Crystal  Space group  Case  Theory  Ionization energy [eV]
(001) monoclinic LiTaSiO5 surface  P2_1/c, #14  from the bulk band edges  ML-HSE  9.2
(230) orthorhombic Cs2Se2S surface  Pmn2_1, #31  from the bulk band edges  ML-HSE  4.2
(101) tetragonal CuInGeS4 surface  I-4, #82  from the bulk band edges  ML-r²SCAN  5.9
(103) orthorhombic K2CuO2 surface  Immm, #71  from the bulk band edges  ML-r²SCAN  3.1
(12-1) triclinic Ag4TeO5 surface  P-1, #2  from the bulk band edges  ML-HSE  6.5
CsGdW2O8  P-3m1  (0001) surface, from the bulk band edges  ML-r²SCAN  6.7
(010) orthorhombic Cs2CaSiO4 surface  Pca2_1, #29  from the bulk band edges  ML-r²SCAN  3.6
AgBi3Se5  C2/m  (100) surface, from the bulk band edges  ML-r²SCAN  4.8
(111) monoclinic Pb3Pd2MoO9 surface  Pm, #6  from the bulk band edges  ML-HSE  6.0
Li2Mg2Mo3O8  Cm  (101) surface, from the bulk band edges  ML-HSE  4.0
(001) monoclinic Ba2Sb2O2S3 surface  C2/m, #12  from the bulk band edges  ML-HSE  5.2
(101) monoclinic K3LaY2Se6 surface  C2/m, #12  from the bulk band edges  ML-r2SCAN+rVV10  4.9
AgAlCOCl4  P-1  (010) surface, from the bulk band edges  ML-r2SCAN+rVV10  7.5
(101) orthorhombic RbBa2GaTe4 surface  Pnma, #62  from the bulk band edges  ML-r2SCAN+rVV10  4.5
(110) orthorhombic Lu3BS6 surface  Cmc2_1, #36  from the bulk band edges  ML-r²SCAN  6.1
MgZn6CdS8  I-42m  (001) surface, from the bulk band edges  ML-r2SCAN+rVV10  6.0
Sc4InN5  C2/m  (111) surface, from the bulk band edges  ML-r²SCAN  3.9
(102) tetragonal LiZn4P3 surface  I-42m, #121  from the bulk band edges  ML-HSE  4.7
(11-1) monoclinic Na2PdF4 surface  P2_1/c, #14  from the bulk band edges  ML-HSE  6.9
orthorhombic zirconium molybdate phosphate (Zr2MoO4(PO4)2)  Pbcn, #60  (010)-oriented surface, from the bulk band edges  ML-HSE  10.1
AgRu(SO4)2  C2/m  (001) surface, from the bulk band edges  ML-HSE  5.9
(10-10) trigonal Ba2H3I surface  P-3m1, #164  from the bulk band edges  ML-HSE  4.9
(010) orthorhombic NiMo2O5 surface  Cmcm, #63  from the bulk band edges  ML-r2SCAN+U  6.3
Pb2O(OH)I  C2/m  (312) surface, from the bulk band edges  ML-HSE  6.0